# A fitted model's guesses (not simulated directly)

| Compound | Space group | Case | Method | Lattice thermal conductivity in 100 nm grains [W/(m K)] |
|---|---|---|---|---|
| LaAl5Te8 | P-42m | at 300 K | ML-r²SCAN+rVV10 | 1.54 |
| NbO2I | Cm | at 300 K | ML-DFT-r2SCAN | 5.3 |
| Cu2Cr2O5 | #12 | T = 300 K | ML-DFT-r2SCAN | 7.4 |
| Ac3SiN4F | #140 | T = 300 K | ML-DFT-r2SCAN | 1.79 |